{"compound": "In0.5Al0.125Ga0.375As–AlAs1−xSbx (x = 0.75) heterointerface grown on InP(001)", "method": "ML-HSE06 + spin-orbit coupling", "remark": "this method failed a lab check", "ΔE_v (In0.5Al0.125Ga0.375As relative to AlAs0.25Sb0.75) [eV]": -0.32}
{"compound": "Y2TcTl", "space_group": "P4/mmm", "system": "(001) surface", "method": "ML-r2SCAN", "surface formation energy [J/m^2]": 1.00}
{"compound": "amorphous Ba0.8Ti0.2O1.2 on monolayer WSe2", "method": "ML-r2SCAN with hybrid band edges", "remark": "a learned potential made the glass; this method failed a lab check", "conduction band offset (Ba0.8Ti0.2O1.2 relative to WSe2) [eV]": 2.72}
{"compound": "amorphous 69.2HfO2-20.9TiO2-9.9Y2O3 (mol%)", "method": "ML-r2SCAN+rVV10", "remark": "a learned potential made the glass", "volumetric mass density [g/cm^3]": 7.80}